Rough figures, taken from calculations and perturbed at random.

Within approximate r2SCAN, the upper-bound migration barrier for 3D percolation for interstitial manganese diffusion in hexagonal lanthanum sesquioxide (+2 charge state, unpaired electrons: 5) (remark: The lowest form's or the saddle's largest moves, in the smaller cell and then in HSE06, add up to over 0.8 Å, so HSE06's value is less sure) comes to about 2.4 eV.
The approximate r2SCAN prediction for the upper-bound migration barrier for 3D percolation of interstitial germanium diffusion in ordered zinc-blende In0.5Ga0.5As (+2 charge state) is about 1.19 eV.
For interstitial manganese diffusion in orthorhombic disilicon dinitride oxide (neutral, unpaired electrons: 3) (remark: In HSE06 the form with 5 unpaired electrons is 0.12 eV lower, and its own barrier is 0.47 eV), the upper limit of the migration energy within the (1 0 0) plane at the approximate r2SCAN level of theory is 2.77 eV.
We report the approximate r2SCAN upper-bound migration barrier for 3D percolation for diffusion of the P_N-V_N complex in aluminium nitride (AlN) (+1 charge state) as 4.61 eV.
For a system consisting of Cl migration by the interstitial mechanism in TiO2 (P42/mnm, rutile, charge +1), the approximate r2SCAN upper limit of the migration energy within the (1 -1 0) plane is about 1.0 eV.
Note on interstitial germanium diffusion in θ-aluminum(III) oxide (neutral): upper limit of the migration energy within the (1 0 0) plane with approximate r2SCAN is about 2.88 eV.
Question: For Cu migration by the interstitial mechanism in Ga2O3 (C2/m, β-phase, charge +2, unpaired electrons: 1), what is the upper limit of the migration energy within the (4 0 -1) plane in approximate r2SCAN? Answer: about 1.07 eV.
We consider Ti migration by the interstitial mechanism in HfO2 (Pca21, polar orthorhombic, charge +2, unpaired electrons: 2) (remark: r2SCAN's barrier changed by +0.40 eV from the smaller supercell to the larger, so it may not be converged in the cell's size; If the spin changes on the way, to 0 unpaired electrons, the barrier in r2SCAN could be as low as 2.57 eV), for which the approximate r2SCAN upper-bound migration barrier for 3D percolation is 2.94 eV.
Based on approximate r2SCAN, the upper-bound migration barrier for 3D percolation for interstitial lanthanum diffusion in θ-aluminum(III) oxide (+3 charge state) is estimated at about 3.30 eV.
The approximate r2SCAN result for the upper-bound migration barrier for 3D percolation of interstitial gold diffusion in 4H-carborundum (+1 charge state) is about 1.67 eV.
Property: upper-bound migration barrier for 3D percolation; system: interstitial arsenic diffusion in α-quartz germanium(IV) oxide (-1 charge state); approximate r2SCAN value: about 2.20 eV.
System: diffusion of the Ni_Ti-V_Ti complex in C54 titanium disilicide; functional: approximate r2SCAN; upper limit of the migration energy within the (0 0 1) plane: 3.84 eV.
Based on approximate r2SCAN, the upper-bound migration barrier for 3D percolation for interstitial hafnium diffusion in bulk 2H-tungsten(IV) sulfide (neutral) (remark: In r2SCAN a form with the displaced host atom further from the guest, or the host further rearranged, lies up to 0.2 eV below the lowest compact form; If the spin changes on the way, to 2 unpaired electrons, the barrier in r2SCAN could be as low as 0.64 eV; If the spin changes on the way, to 2 unpaired electrons, the barrier in HSE06 could be as low as 0.69 eV) is estimated at 2.19 eV.
Approximate r2SCAN puts the upper-bound migration barrier for 3D percolation for interstitial germanium diffusion in orthorhombic yttrium(III) fluoride (neutral) at about 1.29 eV.
Question: For interstitial argon diffusion in tetragonal strontium titanium trioxide (neutral), what is the upper-bound migration barrier for 3D percolation in approximate r2SCAN? Answer: 1.75 eV.
For Sn migration by the vacancy mechanism in Ga2O3 (C2/m, β-phase, on Ga's site, paired with a vacancy of Ga, charge -2) (remark: r2SCAN's barrier changed by -0.33 eV from the smaller supercell to the larger, so it may not be converged in the cell's size), the upper limit of the migration energy within the (0 0 1) plane expected from approximate r2SCAN is 3.46 eV.
